{"formula": "ordered Cd0.25Zn0.75Se", "sg": "P-4m2", "case": "Sb_Se, optimal growth conditions for forming the defect", "xc": "ML-r2SCAN+rVV10 with HSE06 band edges", "remark": "further charges may be stable", "formation energy with Fermi level in mid gap [eV]": 1.18}
{"formula": "Cr(110) contact to ML SnS2", "xc": "ML-r2SCAN+rVV10", "unrelaxed work of separation [J/m²]": 7.60}
{"formula": "cubic Na2Te(111)/orthorhombic Rb2S3(010) interface", "xc": "ML-r2SCAN+rVV10 with HSE06 band edges", "valence offset (film less substrate) [eV]": 0.09}
{"formula": "HgRb2I4(010) surface", "sg": "P2_1/m", "case": "from the bulk band edges", "xc": "ML-HSE06", "ionization potential [eV]": 6.44}
{"formula": "W2Be3Al2O12", "sg": "P-1", "xc": "ML-r2SCAN", "remark": "without LO-TO splitting", "top optical phonon [cm⁻¹]": 991}
{"formula": "hexagonal ZrB2(10-11) covered by orthorhombic PtSi(100), lattice match 3", "xc": "ML-r2SCAN+rVV10", "remark": "this method failed a lab check", "work of separation [J/m²]": 3.34}
{"formula": "SnZrNiS3", "sg": "Cmcm", "xc": "ML-r2SCAN+rVV10", "bulk modulus [GPa]": 54}
{"formula": "BiZnBa2As", "sg": "P2_1/m", "xc": "ML-HSE06", "estimated band gap [eV]": 0.69}